Please note that all values here are machine-learned estimates of the indicated method's results, not actual calculations or measurements. Some random noise has been added.

The ML-r2SCAN result for the bulk-to-interface transfer energy (dopant energy at the best interface site minus that in the semiconductor) of Rh (fcc) on Ge(110) with an interstitial C atom at the interface (remark: an idealized interface) is about -1.9 eV.
Method: ML-r2SCAN; property: relaxed separation energy per unit area; structure: In(101) on BaWO4(001) (scheelite type) with 6.9e14 atoms/cm² of Al trapped beneath the film (remark: not checked against measurements); value: about 0.48 J/m².
ML-HSE06 puts the binding energy E_b (neutral pair from neutral constituents, positive = bound) for interstitial Cu next to interstitial Ta in diamond cubic Si (Fd-3m) at 1.0 eV.
Question: For Co in an interstitial position next to Ti in an interstitial position in silicon (Si), what is the association energy for neutral defects (energy cost of separating the pair) in ML-HSE06? Answer: 1.60 eV.
The ML-HSE06 functional places the binding energy (positive if they attract) (between neutral defects) for Cl_{i}-Mo_{B} in cubic boron nitride (F-43m) at 0.63 eV.
Density functional theory with ML-r2SCAN puts the segregation energy (final minus initial energy as the dopant leaves the semiconductor interior for the best interface site) for the Be_Si substitutional defect at the buried interface of Sn-covered Si(111) (remark: an idealized interface) at about -0.52 eV.
